Rough figures, taken from calculations and perturbed at random

HfO2, interstitial S with charge +2, polar orthorhombic by approximate r2SCAN => hopping barrier for long-range diffusion (along [0 0 1]) 1.22 eV
4H-SiC, nearest-neighbour pair of a single C atom replacing Si and Ti occupying one Si site by approximate HSE06 => position of the 0/-1 level above the VBM 3.02 eV
beta-Ga2O3, C on O's site next to Ca on Ga's site by approximate HSE06 (remark: the host may rearrange around C_O–Ca_Ga(+3); C_O–Ca_Ga(+3) may not be converged) => charge-conserving binding energy for C_O(+4) + Ca_Ga(-1) → C_O–Ca_Ga(+3) 1.23 eV
monoclinic ZrO2, N on the O site next to a H atom at an interstitial site by approximate HSE06 (remark: N_O–H_i(+5) may not be converged) => binding energy (positive if they attract) (N_O(+4) + H_i(+1) → N_O–H_i(+5)) -0.28 eV
α-Al2O3, C_Al substitution paired with Zn in place of one Al atom by approximate HSE06 => binding energy (positive if they attract) (between neutral defects) 4.47 eV